This document contains no calculations or measurements, only machine-learned estimates of what each named method would give. Some random noise has been added.

For the relaxed work of separation (cost per unit area of detaching the film, with the impurity on the more favourable face) for an overlayer of Sb(0001) on Si-ended W5Si3-type W5Si3(110) with S at 2.00 monolayer coverage at the buried interface (remark: this method has passed no lab check, and failed one on pairs that react), the surrogate r2SCAN+rVV10 value is about 0.6 J/m2.
The surrogate r2SCAN+rVV10 prediction for the interfacial work of separation of Sb(0001) in contact with Mo-ended SrMoO3(001) (cubic perovskite structure) across an interface containing 8.8 H atoms per square nanometre (remark: this method has passed no lab check, and failed one on pairs that react) is 0.41 J/m2.
Surrogate r2SCAN puts the relaxed work of adhesion for the Pb(111)/YF3(111) (β-YF3 structure) interface with 0.18 ML of Cl (remark: not checked against measurements) at about 0.2 J/m2.
Note that the surrogate r2SCAN+rVV10 work of separation (relaxed, with the impurity staying on whichever surface gives the lower energy) for the interface between Sn(100) and SnO2(101) (rutile structure) containing a sheet density of 6.4e14 Mn atoms per cm² (remark: this method failed a lab check: a work of adhesion's change between two substrates) is 1.2 J/m2.
We report the surrogate r2SCAN work of separation (relaxed, with the impurity staying on whichever surface gives the lower energy) for Mo(110) in contact with ZrO2(001) (tetragonal zirconia structure) across an interface containing an amount of C equivalent to 0.85 ML (remark: not checked against measurements) as about 0.15 J/m2.
For germanium containing a single Mo interstitial attached to a vacancy with two As on neighbouring lattice sites (remark: all defects neutral), the stepwise interstitial binding energy expected from surrogate HSE06 is 2.7 eV.
The entry for a film of K(110) on Ta-ended TaN(0001) (tungsten carbide structure) with O at 10.9 atoms per nm² at the interface (remark: not checked against measurements) records the surrogate r2SCAN relaxed film-substrate work of separation as about 1.2 J/m2.
If you need the pair stabilization energy (energy saved by combining two neutral defects into a neutral complex) for the first-neighbour pair formed by Ta at an interstitial site and an interstitial Zr atom in germanium, surrogate HSE06 gives 1.2 eV.
Method: surrogate HSE06; property: pair stabilization energy (energy saved by combining two neutral defects into a neutral complex); structure: ZrSiO4 (I41/amd) with a vacant Zr site sitting right next to La occupying one Si site; value: 3.8 eV.
The surrogate r2SCAN result for the minimum segregation energy (interface minus semiconductor interior, at the most favourable site) of Se substituting for Si placed at the IrGa-on-Si(111) interface (remark: an idealized interface) is -1.9 eV.
At the surrogate r2SCAN level, the best-site segregation energy for Fe at an interstitial site placed at the Zr5Ge3-on-Si(110) interface (remark: an idealized interface) is about -2.0 eV.
We report the surrogate HSE06 defect binding energy (pair and separate parts all uncharged, positive means bound) for a single F atom replacing O and an extra C atom between lattice sites on neighbouring sites in Cu2O as 2.88 eV.
Our surrogate HSE06 estimate of the pairwise binding energy for an interstitial Mn atom and the Bi-on-Mg substitution in adjacent positions in the MgO (Fm-3m) lattice (remark: all defects neutral) is 2.10 eV.
Note that the surrogate HSE06 neutral-pair binding energy (positive when the pair is more stable than its separate neutral parts) for the Mg_Cd substitutional defect and the Te monovacancy side by side in zinc-blende CdTe is about 0.4 eV.
